crystal; symmetry; theory; cohesive energy per atom [eV per atom]
Ba4CoMnN4; P63/m; ML-DFT (r2SCAN); 4.15
CdLiSn2; R-3m; ML-DFT (r2SCAN); 2.37